Rough figures, taken from calculations and perturbed at random.

Approximate DFT (r2SCAN) | platinum interstitial migration in zircon-type ZrSiO₄ (net charge 0) | migration barrier ΔEm in all three dimensions (upper limit) | 2.99 eV
Approximate DFT (r2SCAN) predicts the (1 0 0) in-plane migration barrier (upper bound) for In migration by the vacancy mechanism in Al2O3 (C2/m, θ-phase, on Al's site, paired with a vacancy of Al, charge -3) to be 2.77 eV.
In approximate DFT (r2SCAN), the migration barrier ΔEm in all three dimensions (upper limit) associated with zinc interstitial migration in rutile tin dioxide (doubly positive) (remark: The lowest form's or the saddle's largest moves, in the smaller cell and then in HSE06, add up to over 0.8 Å, so HSE06's value is less sure) is 1.81 eV.
For reference, the approximate DFT (r2SCAN) migration barrier ΔEm in all three dimensions (upper limit) for the carbon–vacancy pair moving on the oxygen sublattice in rutile tin dioxide (net charge 0, unpaired electrons: 2) (remark: At the lowest form or the saddle a carrier is only weakly bound, and spreads over much of the supercell) is 2.56 eV.
In approximate DFT (r2SCAN), the migration barrier ΔEm in all three dimensions (upper limit) associated with molybdenum interstitial migration in zircon-type ZrSiO₄ (net charge +6) is about 3.45 eV.
Here the migration barrier ΔEm in all three dimensions (upper limit) for silver interstitial migration in wurtzite aluminum nitride (singly positive) is given by approximate DFT (r2SCAN) as 1.43 eV.
The approximate DFT (r2SCAN) functional places the migration barrier ΔEm in all three dimensions (upper limit) for the fluorine–vacancy pair moving on the oxygen sublattice in wurtzite zinc oxide (singly positive) at 2.85 eV.
The value we adopt for the approximate DFT (r2SCAN) migration barrier ΔEm in all three dimensions (upper limit) of the nitrogen–vacancy pair moving on the oxygen sublattice in β-gallium(III) oxide (singly positive) is about 2.85 eV.
Using approximate DFT (r2SCAN), we find that the migration barrier ΔEm in all three dimensions (upper limit) for P migration by the interstitial mechanism in Si3N4 (P63/m, β-phase, charge -1) is about 3.39 eV.
